Neural-network predictions for real and hypothetical materials

With ML-r2SCAN+rVV10 with HSE06 band edges, we obtain for Au(001) on GeO2(0001) (quartz structure) a Schottky barrier height for electrons of 0.61 eV.

With ML-DD-RSH-CAM with spin-orbit coupling, we obtain for LaAgOTe in #129 an estimated energy band gap of 2.49 eV.

With ML-r²SCAN, we obtain for the (011) surface of GdBiTaV5O18 in P1 an E_surf of 0.53 J m⁻².

Calculations on the In0.1875Al0.125Ga0.6875As/Al0.75Ga0.25As0.4375Sb0.5625 interface on GaAs(110) with ML-HSE06 with spin–orbit coupling (remark: this method failed a lab check) yield a conduction band offset of the second layer with respect to the first layer of 0.00 eV.

Calculations on the (11-20) facet of barium hexafluorotitanate (BaTiF6) in #166 with ML-r2SCAN+U+rVV10 yield a valence band maximum below the vacuum level of 9.51 eV.

With ML-r2SCAN+rVV10, we obtain for TiTa2Se4S2 in #156 a plasma energy of 1.74 eV.

Calculations on a RuB2 contact to Si(001), with interfacial Au with ML-r2SCAN with HSE06 band edges (remark: this method failed a lab check) yield a Schottky barrier height for electrons of 0.60 eV.

With ML-r2SCAN+rVV10 with HSE06 band edges, we obtain for the orthorhombic CaH2(001)/tetragonal Sr2TiO4(001) heterointerface a valence band offset of the film with respect to the substrate of 0.88 eV.

Calculations on glassy SiMgOxNy (Si:Mg = 58:42, O:N = 94:6) with ML-r2SCAN+rVV10 (remark: a learned potential made the glass) yield a Young's modulus of elasticity of 98 GPa.

With ML-r²SCAN, we obtain for ZrPtIn in P-62m a resistivity ρ at 300 K of 67 uOhm cm.

Calculations on a HfAl3 contact to F-terminated diamond(110) with ML-r2SCAN with HSE06 band edges (remark: this method failed a lab check) yield a Schottky barrier height for electrons of 0.68 eV.

Calculations on a Pt3Sn(111)/HfO2(100) (polar orthorhombic hafnia type) stack with ML-r2SCAN+rVV10 with HSE06 band edges yield a Schottky barrier height for electrons of 2.35 eV.